tetragonal Mo₂Pd₃ (No. 139) was studied in ML-r2SCAN meta-GGA, where its bulk over shear modulus equals 2.34.
Within ML-r2SCAN meta-GGA, tetragonal GdTiTaO₆ (gadolinium titanium tantalate) (No. 141) is found to have a total infrared intensity of 13148 km/mol.
Within ML-HSE06 hybrid DFT, rhombohedral CoC₂O₂N₂ (No. 161) is found to have a predicted least direct gap of 4.16 eV.
orthorhombic TiAl₄Sb (No. 60) was studied in ML-r2SCAN meta-GGA, where its resistivity times mean free path along best axis equals 13.7 ×10⁻¹⁶ Ω m².